crystal; functional; remark; result
a-SiAsTeS (atomic ratio Si:As:Te:S = 6:26:15:53); ML-r2SCAN+D3; a learned potential made the glass; estimated Eg excluding tail states 1.71 eV
a-Si–Ta–Mg–O (15.6 at.% Si, 14 at.% Ta, 2.2 at.% Mg and 68.3 at.% O); ML-r2SCAN meta-GGA; a learned potential made the glass; estimated bandgap with tail states 3.85 eV